ML-r2SCAN+U predicts that trigonal AcPuMg₁₂V₅O₂₂ [P312] (remark: without LO-TO splitting) has an ω_max(Γ) of 668 cm⁻¹.

ML-HSE06 predicts that cubic Li₃B₃Te₂O₁₂ [P4̄3m] has an estimated E_gap of 4.59 eV.